Estimated by a model fitted to DFT

| crystal | functional | remark | work per unit area to separate the interface into two free surfaces [J m-2] |
|---|---|---|---|
| I4mm BaSrTi2O6(110) [perovskite (100)] on Pmc21 AlInN2(010) [wurtzite (10-10)] | ML-estimated r²SCAN+rVV10 | - | 1.4 |
| BaPd(010) [Cmcm]/LaSF(101) [P4/nmm] | ML-estimated r²SCAN+rVV10 | this method failed a lab check: work of separation | 0.7 |
| Co2B(101) [I4/mcm]/CuInS2(101) [I-42d] | ML-estimated r²SCAN+rVV10 | this method failed a lab check: work of separation | 1.7 |
| I4/mmm In(101) on Fm-3m BaSe(100) | ML-estimated r²SCAN+rVV10 | this method failed a lab check: work of separation | 0.5 |